Rough figures, taken from calculations and perturbed at random.

According to approximate r2SCAN with HSE06 band edges, the n-type Schottky barrier height for Cu deposited on 4H-SiC(000-1) (remark: this method failed its lab check) equals 1.64 eV.
With the approximate r2SCAN+rVV10 with HSE06 band edges functional, the n-type Schottky barrier height for Fd-3m Bi2Ir2O7(100) on P21/c La2SiO5(100) (remark: this method failed a lab check: a barrier's change between two metals on one substrate) works out to about 3.3 eV.
For Mo deposited on Si(001), we find the approximate r2SCAN with HSE06 band edges n-type Schottky barrier height to be 0.5 eV.
With the approximate r2SCAN+rVV10 with HSE06 band edges functional, the n-type Schottky barrier height for Fm-3m Cu(100) on I4/mmm BaO2(001) (remark: this method failed a lab check: a barrier's change between two metals on one substrate) works out to 2.5 eV.
In the case of P6422 TaSi2(0001) on P63mc CdSe(10-10) (remark: this method failed a lab check: a barrier's change between two metals on one substrate), the n-type Schottky barrier height from approximate r2SCAN+rVV10 with HSE06 band edges is -0.03 eV.
Q: What is the approximate r2SCAN with HSE06 band edges n-type Schottky barrier height for RhIn deposited on diamond(110) (remark: this method failed its lab check)? A: about 3.64 eV.
[approximate r2SCAN with HSE06 band edges] The n-type Schottky barrier height for NiSi2 deposited on Si(001), with interfacial S (remark: this method failed its lab check) is -0.3 eV.
What does approximate r2SCAN with HSE06 band edges give for the n-type Schottky barrier height of TaN deposited on Ge(111) (remark: this method failed its lab check)? about 0.96 eV.
Density functional theory with approximate r2SCAN+rVV10 with HSE06 band edges puts the n-type Schottky barrier height for P-6m2 WC(10-10) on Fm-3m NaI(100) (remark: this method failed a lab check: a barrier's change between two metals on one substrate) at about 3.0 eV.
For reference, the approximate r2SCAN with HSE06 band edges n-type Schottky barrier height for Co2Si deposited on InGaP2(001) (remark: this method failed a lab check: a barrier's change between two contacts on one III–V crystal; this method failed a lab check: a barrier's change between two nitrides or other such compounds on Si or Ge) is about 1.1 eV.
Going by approximate r2SCAN+rVV10 with HSE06 band edges, the n-type Schottky barrier height for Sb(0001) bonded to LiNbO3(11−20) should be about 1.34 eV.
